Neural-network predictions for known or invented materials

C2/m NbAs2(20-1) on R-3 CrI3(0001) by ML-r²SCAN+rVV10 with HSE06 band edges (remark: this method failed a lab check) => φBn 0.7 eV
silver(111) [Fm-3m]/K2HgO2(110) [I4/mmm] interface by ML-r²SCAN+rVV10 with HSE06 band edges (remark: this method failed a lab check) => φBn 0.9 eV
nickel arsenide (10-10) [P6_3/mmc]/cesium zirconium chloride (111) [Fm-3m] interface by ML-r²SCAN+rVV10 with HSE06 band edges (remark: this method failed a lab check) => φBn 2.1 eV
indium(101) [I4/mmm]/scandium oxide (110) [Ia-3] interface by ML-r²SCAN+rVV10 with HSE06 band edges (remark: this method failed a lab check) => φBn 1.8 eV
nickel germanide (001) [Pnma]/Sr4As2O(001) [I4/mmm] interface by ML-r²SCAN+rVV10 with HSE06 band edges (remark: this method failed a lab check) => φBn 0.6 eV
NdHg(110) [Pm-3m]/silicon nitride (10-10) [P31c] interface by ML-r²SCAN+rVV10 with HSE06 band edges (remark: this method failed a lab check; 4f levels left out) => φBn 3.7 eV
I41md NbP(001) on Pm-3m KMgH3(110) by ML-r²SCAN+rVV10 with HSE06 band edges (remark: this method failed a lab check) => φBn 0.8 eV
P4/mmm TiAl(001) on P21/c La2Si2O7(001) by ML-r²SCAN+rVV10 with HSE06 band edges (remark: this method failed a lab check) => φBn 2.2 eV
tungsten(100) [Im-3m]/calcium orthostannate (010) [Pbam] interface by ML-r²SCAN+rVV10 with HSE06 band edges (remark: this method failed a lab check) => φBn 0.6 eV
V3Sn(100) [Pm-3n]/BaGeAs2(01-12) [R-3m] interface by ML-r²SCAN+rVV10 with HSE06 band edges (remark: this method failed a lab check) => φBn 0.3 eV
cesium(100) [Im-3m]/AlInAs2(100) [P-4m2] [zincblende (110)] interface by ML-r²SCAN+rVV10 with HSE06 band edges (remark: this method failed a lab check) => φBn 0.3 eV
AgTe(110) [Pm-3m]/carbon(111) [Fd-3m] interface by ML-r²SCAN+rVV10 with HSE06 band edges (remark: this method failed a lab check) => φBn 4.0 eV
SrTl(110) [Pm-3m]/tribarium silicate (112) [I4/mcm] interface by ML-r²SCAN+rVV10 with HSE06 band edges (remark: this method failed a lab check) => φBn 1.9 eV
SrSn(010) [Cmcm]/copper aluminum oxide (01-12) [R-3m] interface by ML-r²SCAN+rVV10 with HSE06 band edges (remark: this method failed a lab check) => φBn 0.6 eV
Y4C5(110) [Pbam]/silica(101) [P4_12_12] interface by ML-r²SCAN+rVV10 with HSE06 band edges (remark: this method failed a lab check) => φBn 2.3 eV
gold(111) [Fm-3m]/Ga2AsP(100) [P-4m2] [zincblende (110)] interface by ML-r²SCAN+rVV10 with HSE06 band edges (remark: this method failed a lab check) => φBn 1.1 eV
Pnnm PtGe2(010) on Fm-3m Na2S(110), fit 2 by ML-r²SCAN+rVV10 with HSE06 band edges (remark: this method failed a lab check) => φBn 0.9 eV
palladium ditelluride (0001) [P-3m1]/zinc pyrovanadate (110) [C2/m] interface by ML-r²SCAN+rVV10 with HSE06 band edges (remark: this method failed a lab check) => φBn 0.4 eV
titanium nitride (100) [Fm-3m]/strontium orthotitanate (001) [I4/mmm] interface by ML-r²SCAN+rVV10 with HSE06 band edges (remark: this method failed a lab check) => φBn 0.0 eV
P-31m Ta2N(10-10) on Pbcn CaNb2O6(010) by ML-r²SCAN+rVV10 with HSE06 band edges (remark: this method failed a lab check) => φBn 0.9 eV
ditungsten boride (001) [I4/mcm]/indium phosphide (110) [F-43m] interface by ML-r²SCAN+rVV10 with HSE06 band edges (remark: this method failed a lab check) => φBn 0.2 eV
indium(101) [I4/mmm]/6H silicon carbide (10-10) interface by ML-r²SCAN+rVV10 with HSE06 band edges (remark: this method failed a lab check) => φBn 1.6 eV
Fm-3m Cu(111) on F-43m GaAs(110), fit 4 by ML-r²SCAN+rVV10 with HSE06 band edges (remark: this method failed a lab check) => φBn 0.6 eV
LuIr2(111) [Fd-3m]/molybdenum ditelluride (0001) [P6_3/mmc] interface by ML-r²SCAN+rVV10 with HSE06 band edges (remark: this method failed a lab check) => φBn 0.4 eV
niobium diselenide (0001) [P6_3/mmc]/germanium dioxide (100) [P4_2/mnm] interface by ML-r²SCAN+rVV10 with HSE06 band edges (remark: this method failed a lab check) => φBn 0.3 eV
Pnma HfSi(210) on P21/c La2SiO5(010) by ML-r²SCAN+rVV10 with HSE06 band edges (remark: this method failed a lab check) => φBn 2.1 eV
PdCu3(110) [Pm-3m]/boron nitride (0001) [P6_3/mmc] interface by ML-r²SCAN+rVV10 with HSE06 band edges (remark: this method failed a lab check) => φBn 2.3 eV
palladium silicide (0001) [P-62m]/magnesium oxide (100) [Fm-3m] interface by ML-r²SCAN+rVV10 with HSE06 band edges (remark: this method failed a lab check) => φBn 3.4 eV
gold(100) [Fm-3m]/AlInP2(100) [P-4m2] [zincblende (110)] interface by ML-r²SCAN+rVV10 with HSE06 band edges (remark: this method failed a lab check) => φBn 1.2 eV
Sc3InN(100) [Pm-3m]/gallium phosphide (110) [F-43m] interface by ML-r²SCAN+rVV10 with HSE06 band edges (remark: this method failed a lab check) => φBn 1.2 eV
titanium diselenide (0001) [P-3m1]/lanthanum niobate (010) [C2/c] interface by ML-r²SCAN+rVV10 with HSE06 band edges (remark: this method failed a lab check) => φBn 2.8 eV
zirconium disilicide (010) [Cmcm]/BaCu2Se2(001) [Pnma] interface by ML-r²SCAN+rVV10 with HSE06 band edges (remark: this method failed a lab check) => φBn 0.9 eV